{"formula": "BCN:H glass (42 at.% B, 26 at.% C, 28 at.% N and 4 at.% H, 2.965 g/cc)", "xc": "ML-r2SCAN+rVV10", "remark": "a learned potential made the glass", "formation energy per atom [eV atom⁻¹]": -0.24}
{"formula": "Rb12BaSc13SbS25", "sg": "R3", "case": "neutral S vacancy, S-rich", "xc": "ML-r2SCAN meta-GGA", "formation energy [eV]": 4.81}